Surrogate-model predictions

| Crystal | Functional | Remark | W$_{sep}$ [J/m^2] |
|---|---|---|---|
| Rb$_2$TeCl$_6$(111)/Li$_2$PdO$_2$(001) junction | estimated r2SCAN+rVV10 | - | 0.38 |
| CrO$_2$(110)/Na$_3$OCl(110) junction | estimated r2SCAN+rVV10 | this method failed a lab check: work of separation | 1.07 |
| I4/mmm MoSi2(101) on Fm-3m YH2(111) | estimated r2SCAN+rVV10 | - | 2.1 |
| Pnma BiF3(101) on Ibam Ba2ZnSb2(011) | estimated r2SCAN+rVV10 | - | 0.99 |
| BaTe(100)/AgYTe$_2$(100) junction | estimated r2SCAN+rVV10 | - | 0.25 |
| P63/mmc Be(10-10) on Fm-3m AcH2(111) | estimated r2SCAN+rVV10 | - | 1.63 |
| TaTe$_4$(100)/Pt$_2$Ge(10$\bar{1}$1) junction | estimated r2SCAN+rVV10 | - | 1.37 |
| K(100)/CoGe(100) junction | estimated r2SCAN+rVV10 | - | 1.28 |
| I41/amd YSi2(001) on C2/m TiO(20-1) | estimated r2SCAN+rVV10 | - | 2.31 |
| F-43m GaN(110) on P-4m2 InGaSb2(112) [zincblende (110)] | estimated r2SCAN+rVV10 | - | 1.11 |
| IrP$_3$(100)/NdN(100) junction | estimated r2SCAN+rVV10 | - | 1.69 |
| AgMg(110)–TaN-terminated tungsten carbide-type TaN(10$\bar{1}$1) interface | estimated r2SCAN+rVV10 | this method has passed no lab check, and failed one on pairs that react | 2.39 |
| HfSe$_2$(0001)/Mg$_2$Sn(111) junction | estimated r2SCAN+rVV10 | - | 0.63 |
| Pd(001)–B-terminated MgB$_2$(0001) interface | estimated r2SCAN+rVV10 | this method has passed no lab check, and failed one on pairs that react | 4.42 |
| β-Co(100)/Hf(10$\bar{1}$1) junction | estimated r2SCAN+rVV10 | - | 4.78 |
| Ag(110)/PrBr$_3$(11$\bar{2}$0) junction | estimated r2SCAN+rVV10 | this method failed a lab check: work of separation | 0.38 |